Machine-learning estimates for real and hypothetical materials:

At the ML-r2SCAN+rVV10 level, a P4132 Nb3Al2C(100)/Fm-3m BaO(100) junction (remark: this method failed a lab check) shows an ideal work of separation (W_sep) of 1.77 J/m^2.